crystal	space group	method	remark	result
ScCuSb	P6₃mc, no. 186	ML-r2SCAN	-	predicted energy gap 0.00 eV
LiIn₁₄RuO₂₄	P1̄, no. 2	ML-r2SCAN	-	effective mass of electrons 7.6 mₑ
In₀.₇₅Ga₀.₂₅As/In₀.₅Al₀.₅As₀.₅P₀.₅ heterojunction (substrate: Ge(110))	-	ML-HSE06 + SOC	this method failed a lab check	valence band discontinuity ΔE_v (positive if higher in In₀.₇₅Ga₀.₂₅As) 0.68 eV
LaCuAl₃O₇	Cmme, no. 67	ML-r2SCAN	-	enthalpy of formation -2.97 eV atom⁻¹